Q: What does ML-r2SCAN+rVV10 give for triclinic Fr<sub>2</sub>CsCuAg<sub>4</sub>S<sub>4</sub> (space group P-1, triclinic)?
A: The estimated SOC-corrected minimum direct gap is 1.96 eV.

Q: What does ML-r2SCAN give for tetragonal Mg<sub>2</sub>Rh<sub>5</sub>PtTe<sub>2</sub> (space group P4/mbm, tetragonal)?
A: The interband part of Im ε(ω) at a photon energy of 0.5 eV is 60.